These calculated values have been blurred a little, so none is exact.

For SrMg₂Sb₂ (101̄1) (P3̄m1) on La₂SiO₅ (010) (P2₁/c), the work of separation expected from approximate r2SCAN+rVV10 is about 0.61 J/m².
The value we adopt for the approximate r2SCAN+rVV10 work of separation of Ti (0001) (P6₃/mmc) on GeTe (112̄0) (R3m) (remark: this method failed a lab check: work of separation) is about 2.6 J/m².
Our approximate r2SCAN+rVV10 estimate of the work of separation for YSi₂ (001) (I4₁/amd) on CuInO₂ (112̄0) (R3̄m) (remark: this method failed a lab check: work of separation) is about 1.7 J/m².
Within approximate r2SCAN+rVV10, the work of separation for I4/mmm Dy2O2Te(103) on P-4m2 AlGaAs2(100) [zincblende (110)] comes to about 0.88 J/m².
Based on approximate r2SCAN+rVV10, the work of separation for CuZn (110) on PbF₂ (111) (remark: this method failed a lab check: a work of adhesion's change between two substrates) is estimated at 0.73 J/m².
This section concerns Pm-3m TbHg(111) on P-3m1 TiSe2(0001), whose work of separation in approximate r2SCAN+rVV10 is about 1.96 J/m².
The approximate r2SCAN+rVV10 functional places the work of separation for Mo₃Ge (100) (Pm3̄n) on Ta₄N₅ (001) (I4/m) at about 3.2 J/m².
Modelling SnF₃ (111) (Fm3̄m) on Mg₂Sn (111) (Fm3̄m) with approximate r2SCAN+rVV10, one finds that the work of separation is about 1.56 J/m².
The predicted work of separation for Pnma TaVO5(101) on Fd-3m C(100), using approximate r2SCAN+rVV10, is 0.68 J/m².
Our approximate r2SCAN+rVV10 estimate of the work of separation for KInTe₂ (211) (I4/mcm) on GdInO₃ (101̄0) (P6₃cm) is 0.33 J/m².
Within the approximate r2SCAN+rVV10 approximation, the work of separation for bilayer TiBr₂ takes the value 0.2 J/m².
The work of separation that approximate r2SCAN+rVV10 assigns to TaIr₃ (100) (Pm3̄m) on Bi (0001) (R3̄m) is about 2.9 J/m².
Note that the approximate r2SCAN+rVV10 work of separation for Ni₂Si (101) (Pnma) on TaNi₃ (100) (Pmmn) is 4.28 J/m².
Result for ZrO₂ (100) (P4₂/nmc) on HfSiO₄ (101) (I4₁/amd), approximate r2SCAN+rVV10 level, work of separation: 2.32 J/m².
If approximate r2SCAN+rVV10 is used for 6H SiC (0001)B on MoTe₂ (0001) (P6₃/mmc), the resulting work of separation is about 0.85 J/m².
